These calculated values have been blurred a little, so none is exact

Compound & Space group & System & Method & Remark & Result \\
\hline
4H-SiC & P63mc & first-neighbour pair formed by substitutional C on the Si site and a vacancy left by a missing Si atom & approximate HSE06 & C_Si–v_Si can rearrange into a lower defect & 0/-1 level, VBM-referenced 1.45 eV \\
monoclinic HfO2 & - & complex of In substituting for Hf and the Mg-on-Hf substitution at nearest-neighbour separation & approximate HSE06 & the host may rearrange around In_Hf–Mg_Hf(0) & binding energy with pair and constituents neutral 0.89 eV \\